Learned estimates of DFT results for real and hypothetical materials

With ML-DFT-r2SCAN, we obtain for monoclinic Na2HgSiSe2S2 [No. 5] a mean lattice thermal conductivity with one isotope of each element at 300 K by the Boltzmann equation in r2SCAN of 0.51 W/(m K).
With ML-r²SCAN+U, we obtain for Dy3Zr4Ni2Ge3O19 [Pnma] (at 300 K) an isotopically pure lattice thermal conductivity of 2.65 W/(m K).
Calculations on tetragonal C24H20BCs [No. 121] with ML-DFT-r2SCAN yield a mean lattice thermal conductivity with one isotope of each element at 300 K by the Boltzmann equation in r2SCAN of 1.08 W/(m K).
Calculations on monoclinic Na2BeGeS4 [No. 14] (temperature: 300 K) with ML-DFT-r2SCAN yield an isotopically pure lattice thermal conductivity of 0.94 W/(m K).
Calculations on monoclinic Ba4AlNbO8 [No. 7] (temperature: 300) with ML-DFT-r2SCAN yield a mean lattice thermal conductivity with one isotope of each element at 300 K by the Boltzmann equation in r2SCAN of 1.13 W/(m K).
With ML-DFT-r2SCAN, we obtain for triclinic AlHfO2(BO3) [No. 2] (temperature: 300 K) an isotopically pure lattice thermal conductivity of 10.1 W/(m K).
Calculations on Sr2SnO4 [I4/mmm] (temperature: 300) with ML-r²SCAN+rVV10 yield a mean lattice thermal conductivity with one isotope of each element at 300 K by the Boltzmann equation in r2SCAN of 3.8 W/(m K).
With ML-r²SCAN+rVV10, we obtain for trigonal Ba3U2VS9 [No. 164] a mean lattice thermal conductivity with one isotope of each element at 300 K by the Boltzmann equation in r2SCAN of 1.95 W/(m K).
With ML-r²SCAN+rVV10, we obtain for monoclinic Sr3Si2As4 [No. 15] (temperature: 300 K) an isotopically pure lattice thermal conductivity of 3.4 W/(m K).
With ML-DFT-r2SCAN, we obtain for trigonal Ca4SnTe5 [No. 164] (temperature: 300 K) an isotopically pure lattice thermal conductivity of 2.14 W/(m K).
Calculations on rhombohedral RbNbO3 [No. 160] (temperature: 300 K) with ML-DFT-r2SCAN yield an isotopically pure lattice thermal conductivity of 5.8 W/(m K).
Calculations on rhombohedral Mg3NiO4 [No. 166] (temperature: 300 K) with ML-DFT-r2SCAN yield an isotopically pure lattice thermal conductivity of 25.3 W/(m K).